Within ML-DFT (PBEsol), WPt9In2 (space group P4/mmm) is found to have an estimated band gap of 0.0 eV.
Ba3PtZrSe2S4 (space group Pmn21) was studied in ML-hybrid DFT (HSE06), where its electronic permittivity equals 5.8.
a-Nb0.86Si0.07Zr0.07O1.92N0.34 was studied in ML-r2SCAN with HSE06's shift (remark: a learned potential made the glass; this method failed a lab check), where its estimated Tauc gap equals 3.6 eV.
Within ML-r2SCAN+rVV10 with HSE06 band edges, orthorhombic KAuO2(010) with an orthorhombic Cu3Sn(001) overlayer (remark: this method failed a lab check) is found to have an electron barrier of 1.9 eV.
A dilute Sb solute in Pd (space group Fm-3m) was studied in ML-DFT (r2SCAN), where its heat of solution from its element equals -1.7 eV.
La3CoSn (space group P-1) was studied in ML-DFT (r2SCAN), where its plasma frequency equals 1.8 eV.
Within ML-DFT (r2SCAN), Ag2ZnSiTe3S (space group Cm) (at 300 K) is found to have an isotopically pure lattice thermal conductivity of 0.9 W/(m K).
Within ML-r2SCAN+rVV10, the (110) surface of LiAlS2 (space group Pna21) is found to have a surface energy of 0.8 J/m2.
Within ML-r2SCAN+rVV10, a-(ZnO)0.622(ZrO2)0.357(In2O3)0.02 (remark: a learned potential made the glass) is found to have a formation energy of -2.5 eV/atom.
the niobium indium boride Nb6In7B25 (space group P6mm) was studied in ML-DFT (r2SCAN), where its shear modulus equals 82 GPa.
cubic LiF(100)/tetragonal OsAl2(001), fit 2 was studied in ML-r2SCAN+rVV10 (remark: this method failed a lab check), where its work of separation equals 0.6 J/m².
The (10-10) surface of Mn2SiC (space group P63/mmc) was studied in ML-DFT (r2SCAN), where its work function equals 4.5 eV.
Within ML-r2SCAN+rVV10, a-ZnO–In2O3–SnO2 (46.6 mol% ZnO, 22.7 mol% In2O3, 30.7 mol% SnO2) (remark: a learned potential made the glass) is found to have a formation energy of -1.7 eV/atom.
V(110) in contact with AlF3(10−10) was studied in ML-r2SCAN+rVV10 with HSE06 band edges, where its electron barrier equals 3.5 eV.
The (001) surface of sodium lanthanum molybdenum oxide NaLaMoO5 (space group P4/nmm) was studied in ML-DFT (r2SCAN), where its ionization energy equals 6.1 eV.
Within ML-r2SCAN+rVV10 with HSE06 band edges, Zn incorporated on the Si sublattice (ZnSi) in Ga6SiNi2S13 (space group I213) (Δμ at the growth limit of lowest defect ΔHf) (remark: further charges may be stable) is found to have a formation energy with Fermi level in mid gap of 1.2 eV.
Within ML-r2SCAN+rVV10, the HfSe3 bilayer (remark: this method failed a lab check) is found to have a work of separation of 0.34 J/m².
Within an ML model of a learned potential, a-Ga5Si11Se84 (at.%) is found to have a density of 3.8 g/cm³.
F incorporated on the O sublattice (FO) in GeSiO4 (space group P3121) was studied in ML-r2SCAN with HSE06 band edges (remark: further charges may be stable), where its transition level above valence band (0/-1) equals 4.6 eV.
Within ML-r2SCAN+rVV10, Cr(110) on TaC(001) (rock salt structure) (remark: this method failed a lab check) is found to have a work of separation of 3.2 J/m².
a-(Al2O3)0.539(Ta2O5)0.2(SiO2)0.261 was studied in an ML model of a learned potential, where its density equals 4.1 g/cm³.
the yttrium magnesium indium chloride YMgInCl6 (space group P-31c) was studied in ML-r2SCAN+rVV10, where its estimated band gap equals 3.7 eV.
Within ML-DFT (r2SCAN), intermetallic TiNiPd2 (space group Cmcm) is found to have a shear modulus of 84 GPa.
Within ML-r2SCAN+rVV10, the lithium tungsten selenide Li2WSe4 (space group I-4) (absolute temperature 300 K) is found to have an isotopically pure lattice thermal conductivity of 2.0 W/(m K).